## interface of In0.125Al0.75Ga0.125N with InGaN (In fraction 0.0625) on AlN(0001)
ML-HSE06 + spin-orbit coupling results
remark: this method failed a lab check
conduction band offset E_c(In0.0625Ga0.9375N) − E_c(In0.125Al0.75Ga0.125N): -0.62 eV

## Y(0001) on LaScO3(100) (orthorhombic perovskite structure)
ML-r2SCAN+rVV10 results
remark: this method failed a lab check
work of separation: 1.86 J/m2

## LaIn9Ag3 in C2/m
ML-r2SCAN results
Drude plasma frequency: 4.91 eV

## amorphous Nb0.51Mg0.49O1.76
ML-r2SCAN results
remark: a learned potential made the glass
DC dielectric constant: 17.7

## amorphous hafnium zirconium lanthanum oxynitride (Zr/(Hf+Zr+La) = 0.33, La/(Hf+Zr+La) = 0.26, N/(N+O) = 0.06)
ML-r2SCAN with HSE06's shift results
remark: a learned potential made the glass; this method failed a lab check
predicted optical band gap E_g from the Tauc plot: 4.34 eV

## PbBr2 in Pnma, Br migration by the vacancy mechanism, charge: -1, path: the easiest
ML-r2SCAN+rVV10 on a learned potential's paths results
barrier height for migration: 0.37 eV

## GaAs channel with a Nd0.9Hf0.1O1.55 dielectric
ML-r2SCAN with hybrid band edges results
remark: a learned potential made the glass; this method failed a lab check; 4f levels left out
conduction band offset (Nd0.9Hf0.1O1.55 relative to GaAs): 1.81 eV

## La4Bi3S in P2/c
ML-r2SCAN+rVV10 results
rigidity modulus: 32.8 GPa

## amorphous Ge0.86Ba0.14O1.86
ML-r2SCAN results
remark: a learned potential made the glass
DC dielectric constant: 8.1

## orthorhombic Co2Si(100) with a cubic NbC(100) overlayer
ML-r2SCAN+rVV10 results
remark: this method failed a lab check
work of separation: 4.15 J/m2

## NbVFe6 in Cmc21
ML-r2SCAN results
Drude plasma frequency: 3.40 eV

## La6H12Se2S in R-3m
ML-r2SCAN results
m_e*: 1.06 mₑ

## (010)-oriented Ni2MoO5 surface in Cc, from the bulk band edges
ML-HSE06 results
ionization energy: 7.49 eV

## Hf2Ti2C3N in R3m
ML-r2SCAN results
rigidity modulus: 198 GPa

## monolayer WS2 on NbN(100)
ML-r2SCAN+rVV10 results
unrelaxed W_sep: 1.01 J/m2

## amorphous Zn67Ga24In9 oxide
ML-r2SCAN+rVV10 results
remark: a learned potential made the glass
formation energy relative to the pure elements: -1.69 eV/atom